Estimates, from a fitted model

Columns: ML-estimated band gap [eV]; ML-estimated incompressibility [GPa]; ML-estimated highest Γ-point phonon frequency [cm⁻¹]; ML-estimated high-frequency dielectric constant; ML-estimated Debye characteristic temperature [K]
Tl4Sn5Sb6Bi2Se24 0.82 30 230 13 166
Ba3In2As4 0.85 39 210 10 208
SrHgZrSe4 1.86 43 260 7.5 187
GaSb0.1As0.9 1.13 72 270 12 333
CsCuPS3 2.67 22 580 4.6 197
Ag2BiBr5 2.27 21 180 5.3 121
Hg3PS4Br (space group P63mc) 2.59 31 550 6.4 158
Tb2Mo0.5W0.5O6 3.20 140 880 4.4 388
Tl2.4Rb0.6AsS3 1.96 18 370 6.9 129
Na2SrGeO4 4.78 69 760 2.8 406
Rb2Ti3Pb3O9F2 3.30 61 830 4.4 284
LiBRuO4 1.41 90 1200 4.8 488
GeS0.7Se0.3 (space group Pnma) 1.45 39 310 12 253
Cs2ZrCl4Br2 4.05 13 320 3.0 145
Ga3Se4 (space group Pnma) 2.19 41 300 6.7 234
InAlSe3 (space group Cc) 2.35 35 410 5.9 213